an ML model of a dielectric-dependent hybrid+SOC gives β-AlIn0.25Ga0.75O3/β-Ga2O3 on β-Al0.25In0.25Ga1.5O3(001) (remark: this method failed a lab check) a conduction-band edge of β-Ga2O3 above that of β-AlIn0.25Ga0.75O3 of -0.54 eV.

ML-r2SCAN meta-GGA predicts that a neutral Zr vacancy (VZr) in trigonal scandium zirconium nitride (Sc2ZrN2) (P-3m1) (Zr-rich) has an E_form of 3.71 eV.

ML-r2SCAN meta-GGA gives monoclinic Ba2Ga2O7Si (0 1 0) (P21) an E_surf of 0.99 J m⁻².

ML-r2SCAN+rVV10 predicts that orthorhombic AsPSnZn (I212121) has an electron effective mass of 0.072 mₑ.

ML-r2SCAN meta-GGA predicts that CsOsF8 (P4/nmm) has a hole effective mass m_h* of 40 mₑ.

ML-r2SCAN meta-GGA predicts that a-Al2O3 with a Mo3V overlayer, interfacial oxygen 4.5 nm⁻² (remark: a learned potential made the glass) has a work of adhesion W_ad for rigid separation of 2.07 J m⁻².

ML-r2SCAN meta-GGA gives cubic LaYAgAu intermetallic (F-43m) a compression modulus of 73 GPa.

ML-r2SCAN+rVV10 gives Fm-3m CaO(100) on P4mm SrSiO3(100) (remark: this method failed a lab check) a work of separation W_sep of 1.31 J m⁻².

an ML model of a dielectric-dependent hybrid+SOC predicts that the AgNbO3–BiAlxSc1−xO3 (x = 0.25) heterointerface, pseudomorphic on SrTi0.25Ge0.75O3(001) (remark: this method failed a lab check) has a conduction-band edge of BiAl0.25Sc0.75O3 above that of AgNbO3 of 1.32 eV.

ML-r2SCAN meta-GGA predicts that PdIn2Sn2 (I41/amd) has a Drude plasma energy ħΩ_p of 5.51 eV.

ML-r2SCAN+rVV10 predicts that a Ta2C(0001)/trigonal SiO2(10-10) stack (remark: this method failed a lab check) has a work of separation W_sep of 3.52 J m⁻².

ML-r2SCAN+rVV10 with HSE06 band edges predicts that 1L-α-In2Se3 (octahedral In down) on an Ir(100) electrode (remark: this method failed a lab check) has an E_c − E_F at the interface of 0.00 eV.

ML-r2SCAN meta-GGA gives amorphous Sr65S32Ti3 oxide (remark: a learned potential made the glass) an energy of formation of -2.88 eV/atom.

ML-r2SCAN+rVV10 predicts that a KCl(100)/InSe(0001) [P63/mmc] stack (remark: this method failed a lab check) has a work of separation W_sep of 0.18 J m⁻².

ML-HSE06 hybrid DFT predicts that melt-quenched amorphous As55Si12Se26S7 (remark: a learned potential made the glass) has an estimated bandgap energy with band tails omitted of 2.05 eV.

ML-r2SCAN meta-GGA gives rhombohedral NaO12S3YZn (R3c) a compression modulus of 68 GPa.

ML-HSE06 hybrid DFT gives monoclinic BeO5Si2 (P2/c) an estimated bandgap energy of 7.63 eV.

ML-r2SCAN, from the Fermi surface predicts that trigonal MgMn2Pt9Ta6W2 (P-3m1) has an average plasma frequency ω_p of 3.10 eV.

ML-r2SCAN+U predicts that rhombohedral strontium nickel rhenium oxide (Sr4NiRe2O12) (R-3m) has a hole effective mass m_h* of 2.93 mₑ.

ML-HSE06 hybrid DFT gives tetragonal As4BeIn2Si (1 0 2) (I-42m) (from the bulk band edges) a valence band maximum below the vacuum level of 5.26 eV.

ML-r2SCAN+rVV10 gives Fm-3m PtSn2(111) on P63mc ZnO(10-10) (remark: this method failed a lab check) a work of separation W_sep of 1.06 J m⁻².

ML-r2SCAN+rVV10 with HSE06 band edges predicts that the Ir(110)/PbSe(111) interface, fit 3 (remark: this method failed a lab check) has an E_c − E_F at the interface of -0.28 eV.

ML-r2SCAN meta-GGA gives S solute in Al at 400 K a ΔG_seg at grain boundaries of -1.10 eV.

ML-r2SCAN meta-GGA predicts that tetragonal GeHg12Mg3Te16 (1 1 4) (I-4m2) has an E_surf of 0.19 J m⁻².